Surrogate-model predictions

With surrogate HSE06, we obtain for the nearest-neighbour configuration of a single Si atom replacing Ca and In substituting for Ca in cubic CaF2 a pair binding energy at total charge +1 of 0.58 eV.
Calculations on the first-neighbour pair formed by one Ti atom in place of a host Hf atom and As at a site normally held by Hf in monoclinic HfO2 with ML-HSE06 yield a neutral complex dissociation energy of 0.24 eV.
With ML-HSE06, we obtain for a complex of a Cl_Si substitution and interstitial sodium in diamond cubic Si (space group Fd-3m) a binding energy for all-neutral constituents of 1.02 eV.
With surrogate HSE06, we obtain for the Lu_Ga-Se_As complex in zinc-blende GaAs (space group F-43m) a binding energy (positive if they attract) (Fermi level at mid-gap) of 0.18 eV.
With ML-estimated HSE06, we obtain for the nearest-neighbour configuration of the O-on-N substitution and a single K interstitial in beta-Si3N4 (space group P63/m) a binding energy (positive if they attract) (O_N(-1) + K_i(-1) → O_N–K_i(-2)) of 2.34 eV.
Calculations on Lu on C's site next to Ti on C's site in 3C-SiC with ML-predicted HSE06 yield a binding energy evaluated at mid-gap of 1.06 eV.
Calculations on the nearest-neighbour configuration of Mg substituting for Ga and substitutional B on the Ga site in monoclinic Ga2O3 with ML-estimated HSE06 yield a binding energy (Fermi level at the conduction band's bottom) of 0.16 eV.
Calculations on interstitial Co next to interstitial Zn in ZnTe (space group F-43m) with ML-predicted HSE06 yield a binding energy for all-neutral constituents of 0.41 eV.